Output of a DFT surrogate for known or invented materials.

| Formula | Space group | System | Theory | Remark | Result |
|---|---|---|---|---|---|
| Si$_{3}$N$_{4}$ | P6$_{3}$/m, no. 176 | Al-for-Si substitution (Al$_{\mathrm{Si}}$) | ML-r²SCAN | further charges may be stable | trap level E$_{t}$ − E$_{v}$ (0/-) 0.7 eV |
| Hf$_{5}$AgY | P4/mmm, no. 123 | - | ML-r²SCAN | - | bulk modulus 93 GPa |
| RuSi | P213 | - | ML-DD-RSH-CAM with spin-orbit coupling | - | predicted electronic band gap 0.5 eV |
| Sc$_{6}$SbS$_{5}$ | C2/m, no. 12 | (111) surface plane | ML-r²SCAN | - | surface energy γ 0.7 J/m² |
| Sc2ThO5 | Cmcm | (110) surface | ML-r²SCAN | - | ionization energy 6.1 eV |
| Fe$_{2}$TaB | Cmcm, no. 63 | (111) surface plane | ML-r²SCAN | - | work function 4.6 eV |
| RbGaZrTe4 | P4/nbm | - | ML-r2SCAN+rVV10 | - | G 11 GPa |
| In0.6875Ga0.3125Sb/InAs0.875Sb0.125 on InAs0.5Sb0.5(001) | - | - | ML-HSE06 with spin–orbit coupling | this method failed a lab check | electron barrier from In$_{0.6875}$Ga$_{0.3125}$Sb into InAs$_{0.875}$Sb$_{0.125}$ -0.7 eV |